Properties predicted by machine learning for materials that may not exist (not calculations):

| Formula | Symmetry | Case | Method | Formation energy E$_{f}$ [eV] |
|---|---|---|---|---|
| GeCrS$_{3}$ | R$\bar{3}$ | neutral vacancy on the Cr sublattice, Cr-rich regime | ML-r2SCAN+rVV10 | 5.25 |
| Hf$_{8}$PtN$_{4}$ | I4/m | neutral vacancy on the N sublattice, N-rich regime | ML-r²SCAN | 4.12 |